Estimated by a model fitted to DFT

At the ML-r2SCAN meta-GGA level, diffusion of the Cu<sub>Zr</sub>-V<sub>Zr</sub> complex in monoclinic ZrO<sub>2</sub> (space group P2<sub>1</sub>/c, No. 14) (net charge -6) shows a migration barrier of 2.22 eV. According to ML-estimated HSE06 hybrid DFT, the V<sub>Al</sub>–Lu<sub>Al</sub> pair in corundum (Al<sub>2</sub>O<sub>3</sub>) has a binding energy (positive if they attract) (between neutral defects) of 0.84 eV.